Surrogate-model predictions

Ti<sub>3</sub>Al(0001)/HfH<sub>2</sub>(101) interface / ML-r2SCAN+rVV10 / interface separation energy: 3.4 J/m²
NdSe(100)/FeRh(110) interface / ML-r2SCAN+rVV10 / interface separation energy: 2.09 J/m²
Pnma TiSi(210) on Pnma BaBr2(100) / ML-r2SCAN+rVV10 (remark: this method failed a lab check: work of separation) / interface separation energy: 0.6 J/m²
RuAl(110)/Au(111) interface / ML-r2SCAN+rVV10 / interface separation energy: 3.01 J/m²
Sc<sub>2</sub>O<sub>2</sub>S(0001)/YNiSb(110) interface / ML-r2SCAN+rVV10 / interface separation energy: 1.1 J/m²
MoC(10-10)/PrSF(001) interface / ML-r2SCAN+rVV10 (remark: this method failed a lab check: work of separation) / interface separation energy: 1.53 J/m²
P63/mmc Ru2B3(10-10) on Pnnm Pd2B(010) / ML-r2SCAN+rVV10 / interface separation energy: 3.32 J/m²
CuTe(001)/YB<sub>2</sub>(10-10) interface / ML-r2SCAN+rVV10 / interface separation energy: 1.84 J/m²
P-62m Pd2Si(0001) on Fm-3m PbTe(100) / ML-r2SCAN+rVV10 (remark: this method failed a lab check: work of separation) / interface separation energy: 1.3 J/m²
Pnma SrNbO3(100) on Im-3m W(110) / ML-r2SCAN+rVV10 / interface separation energy: 2.78 J/m²
V<sub>3</sub>Si(110)/cubic LaAlO<sub>3</sub>(110) interface / ML-r2SCAN+rVV10 (remark: this method failed a lab check: work of separation) / interface separation energy: 2.43 J/m²
HoHg(100)/PaN(111) interface / ML-r2SCAN+rVV10 / interface separation energy: 3.04 J/m²
LiGa(111)/Ba<sub>3</sub>V<sub>2</sub>O<sub>8</sub>(0001) interface / ML-r2SCAN+rVV10 (remark: this method failed a lab check: work of separation) / interface separation energy: 0.88 J/m²
P-6m2 TaN(11-20) on Pbcn MgNb2O6(010) / ML-r2SCAN+rVV10 (remark: this method failed a lab check: work of separation) / interface separation energy: 3.01 J/m²
TiAl(101)/Ti-terminated Ti<sub>2</sub>SC(0001) (211 MAX structure) interface / ML-r2SCAN+rVV10 (remark: this method has passed no lab check, and failed one on pairs that react) / work of interfacial separation per unit area: 3.9 J/m²
Y<sub>5</sub>Si<sub>3</sub>(10-10)/InTe(100) interface / ML-r2SCAN+rVV10 / interface separation energy: 1.87 J/m²